| Formula | Space group | Functional | Elastic constant C12 [GPa] |
|---|---|---|---|
| orthorhombic Nb3In6B7Ru2 | Imm2, no. 44 | ML-DFT (r2SCAN) | 69 |